Estimates, from a fitted model

For each compound: ML-estimated band gap energy [electron volts]; ML-estimated hardness [GPa]; ML-estimated bulk modulus B [GPa]; ML-estimated Debye temperature [kelvin]
GaP0.68Sb0.32 1.7, 7.2, 78, 370
In6P2SnS15 2.4, 2.11, 32.9, 220
RbTeI 1.6, 0.62, 12.4, 120
CsY3F10 10.2, 2.54, 72, 360
Cd0.2Cu1.8HC2S2N2Cl 3.0, 1.96, 22.2, 230
LiSr1.5Ba0.5ReO6 2.5, 6.4, 98, 360
Cs2AgBi0.55Sb0.45Br6 2.1, 0.74, 23.1, 140
AlAgI4 4.0, 0.89, 12.5, 110
KErSiS4 3.6, 2.52, 29.9, 240
ZnAl4As4Se0.8O0.2 2.1, 5.1, 72, 340
Li14GeTe4O21 4.6, 4.30, 83, 540
Li2MgSi 1.0, 3.27, 41.9, 570
In1.96Sc0.04O3 [C2/m] 3.5, 8.2, 178, 420
Ba2EuSnS4 1.9, 2.07, 45.6, 230
Se0.02S0.98 2.6, 0.498, 9.6, 180
H0.1F1.9 5.4, 0.60, 5.4, 160
Bi2Te1.68Se1.32 0.23, 1.10, 40.1, 170
Ir0.993Pt0.009Os0.02Sb0.993S0.979 1.3, 13.0, 160, 340
Ba3Si2O7 6.2, 5.0, 77, 350
Ga2AgNaS4 2.8, 2.26, 49.2, 250
Cs0.8Tl0.2SbPbS4 1.8, 0.86, 18.9, 150
ErWSe4 0.8, 2.49, 53, 200
Mg3Ta2SiO10 5.2, 10.6, 150, 520
Sb2S0.89Se2.11 1.3, 0.75, 29.4, 190